Properties predicted by machine learning (not simulated directly).

* (101̄0)-oriented Li2 Ni4 O5 surface (space group No. 186): ML-r2SCAN+U predicted surface electronic gap 1.7 eV
* (001)-oriented dibismuth tritelluride surface (space group No. 11): ML-r2SCAN+rVV10 predicted surface electronic gap 0.8 eV
* Co(SeO4)F (space group C2/c), (001) surface: ML-r2SCAN+U predicted surface electronic gap 1.4 eV
* (110)-oriented Cu4 H1 P8 surface (space group No. 88): ML-r2SCAN predicted surface electronic gap 0.5 eV
* (010)-oriented Ge8 O23 surface (space group No. 13): ML-r2SCAN+U predicted surface electronic gap 1.3 eV
* Ba6Y2Co4O15 (space group P2/c), (10-2) surface: ML-r2SCAN+U predicted surface electronic gap 1.3 eV
* Cu3AsSe2Cl2 (space group Pmn21), (110) surface: ML-r2SCAN predicted surface electronic gap 0.5 eV
* (001)-oriented Cd1 Cl1 Sb1 Se2 surface (space group No. 62): ML-r2SCAN+rVV10 predicted surface electronic gap 1.5 eV